At the ML-r²SCAN+rVV10 level, LuYS3 (space group Cmcm) (at 300 K) shows a 90% quantile of the κL-weighted phonon frequency distribution of 171 1/cm.